# Predictions of a model fitted to DFT for possibly hypothetical materials (not calculations)

At the ML-r2SCAN, quasi-harmonic to first order level, BiTaO4 (space group #43) shows a direction-averaged linear expansion coefficient α_L(300 K) computed with the r2SCAN functional of 6.4 ppm/K.
According to ML-DFT (r2SCAN), Ti2CN (space group #227) has an average linear thermal expansivity at T = 300 K of 6.5 ppm/K.
At the ML-DFT (r2SCAN) level, Ni7GaGe2 (space group #139) shows an average linear thermal expansivity at T = 300 K of 11.8 ppm/K.
According to ML-r2SCAN, quasi-harmonic to first order, Mo3Ga (space group #223) has a direction-averaged linear expansion coefficient α_L(300 K) computed with the r2SCAN functional of 6.1 ppm/K.
According to ML-r2SCAN, quasi-harmonic to first order, La8Ge5P (space group #166) has a direction-averaged linear expansion coefficient α_L(300 K) computed with the r2SCAN functional of 11.1 ppm/K.
At the ML-r2SCAN, quasi-harmonic to first order level, AlO(NO3) (space group Pca21) shows a direction-averaged linear expansion coefficient α_L(300 K) computed with the r2SCAN functional of 20.8 ppm/K.
At the ML-r2SCAN, quasi-harmonic to first order level, PdGe2I6 (space group #205) shows a direction-averaged linear expansion coefficient α_L(300 K) computed with the r2SCAN functional of 27.0 ppm/K.
According to ML-r2SCAN, quasi-harmonic to first order, ZrGeO3 (space group #88) has a direction-averaged linear expansion coefficient α_L(300 K) computed with the r2SCAN functional of 7.7 ppm/K.
According to ML-DFT (r2SCAN), Cu3Mn (space group #225) has an average linear thermal expansivity at T = 300 K of 17.2 ppm/K.
At the ML-r2SCAN, quasi-harmonic to first order level, Li6DyLuMg6B8 (space group #59) shows a direction-averaged linear expansion coefficient α_L(300 K) computed with the r2SCAN functional of 18.0 ppm/K.
At the ML-DFT (r2SCAN) level, Tm3CdN (space group #148) shows an average linear thermal expansivity at T = 300 K of 9.4 ppm/K.
At the ML-DFT (r2SCAN) level, TaMn2 (space group P6222) shows an average linear thermal expansivity at T = 300 K of 9.4 ppm/K.
According to ML-r2SCAN, quasi-harmonic to first order, MgIn2GeN4 (space group #66) has a direction-averaged linear expansion coefficient α_L(300 K) computed with the r2SCAN functional of 4.7 ppm/K.
According to ML-r2SCAN, quasi-harmonic to first order, CaEuGa3O7 (space group #35) has a direction-averaged linear expansion coefficient α_L(300 K) computed with the r2SCAN functional of 7.0 ppm/K.
At the ML-r2SCAN, quasi-harmonic to first order level, ordered ZnBi4Te4.5S4.5 (space group #115) shows a direction-averaged linear expansion coefficient α_L(300 K) computed with the r2SCAN functional of 14.5 ppm/K.
According to ML-r2SCAN+rVV10, quasi-harmonic to first order, Cd2ZnS3 (space group #36) has a direction-averaged linear expansion coefficient α_L(300 K) computed with the r2SCAN functional of 4.9 ppm/K.
According to ML-r2SCAN, quasi-harmonic to first order, Zr2Ag3Au2 (space group #65) has a direction-averaged linear expansion coefficient α_L(300 K) computed with the r2SCAN functional of 13.8 ppm/K.
At the ML-r2SCAN+rVV10, quasi-harmonic to first order level, Cu2MgInS4 (space group #31) shows a direction-averaged linear expansion coefficient α_L(300 K) computed with the r2SCAN functional of 7.4 ppm/K.
At the ML-r2SCAN, quasi-harmonic to first order level, Re3Ge (space group #223) shows a direction-averaged linear expansion coefficient α_L(300 K) computed with the r2SCAN functional of 6.8 ppm/K.
According to ML-DFT (r2SCAN), Sr3Ge3SO10 (space group Pmma) has an average linear thermal expansivity at T = 300 K of 10.9 ppm/K.
At the ML-r2SCAN, quasi-harmonic to first order level, Zn11Ni3GePd (space group #221) shows a direction-averaged linear expansion coefficient α_L(300 K) computed with the r2SCAN functional of 17.2 ppm/K.
According to ML-r2SCAN, quasi-harmonic to first order, Ag2Pd3O9 (space group #71) has a direction-averaged linear expansion coefficient α_L(300 K) computed with the r2SCAN functional of 7.3 ppm/K.
According to ML-r2SCAN, quasi-harmonic to first order, Rb6AcZr3UPO11 (space group P-1) has a direction-averaged linear expansion coefficient α_L(300 K) computed with the r2SCAN functional of 11.9 ppm/K.
According to ML-r2SCAN, quasi-harmonic to first order, Na3Tc6Pd22O43 (space group #197) has a direction-averaged linear expansion coefficient α_L(300 K) computed with the r2SCAN functional of 6.4 ppm/K.